Values estimated by a neural network for possibly hypothetical materials (not simulated directly).

ML-r2SCAN run on VMn2Zn (P21/c, no. 14) finished: direction-averaged coefficient of linear thermal expansion (CLTE) at 300 K = 14.8 ppm/°C
ML-r2SCAN run on LaZr5Pd2 (Immm, no. 71) finished: intraband plasma frequency = 3.12 eV
ML-r2SCAN+rVV10 run on Ba2ThTe2Se2 (Cmc21, no. 36) finished: directionally averaged lattice thermal conductivity κl at 300 K for a monoisotopic composition (Peierls–Boltzmann equation, r2SCAN) = 1.57 W/m-K
ML-r2SCAN+U run on Nb2YGaO6 (I41/acd) finished: estimated band gap = 1.11 eV
ML-r2SCAN run on HfTa2Cr9Fe12Sb13 (P4mm, no. 99) finished: formation energy from the elements = 0.01 eV per atom
ML-r2SCAN+rVV10 with HSE06 band edges run on indium(101)/carbon(111) (diamond type) stack finished: electron barrier height = 3.78 eV
ML-r2SCAN run on SrNiGePb2 (I4mm, no. 107) finished: bulk modulus B0 = 59 GPa
ML-r2SCAN run on CuFe2O4H (R-3m, no. 166) finished: direction-averaged coefficient of linear thermal expansion (CLTE) at 300 K = 8.6 ppm/°C